Estimates for ideal, clean interfaces

crystal & functional & remark & work of separation [J/m²] \\
\hline
P4/nmm ZrSiSe(001) on P4/nmm BiOCl(001) & surrogate r2SCAN+rVV10 & this method failed a lab check: work of separation & 0.24 \\